# Values estimated by a neural network

ML-r2SCAN predicts that NaCu3F6 (Cmmm) has a volume magnetization μ0M of 0.16 T.
ML-r2SCAN gives monoclinic Hf3N (P2/m) a Fermi-level density of states of 0.43 per eV per atom.
ML-r2SCAN predicts that trigonal Zn9Sc6La6Si8 (P-3) has a resistivity–mean free path product (ρλ) of 39 ×10⁻¹⁶ Ω m².
ML-r2SCAN gives rhombohedral B6P (R-3m) an electron polaron effective mass of 0.40 m₀.